SmNiAs in P6_3/mmc / ML-r2SCAN / Im ε_inter at ħω = 0.75 eV: 15.7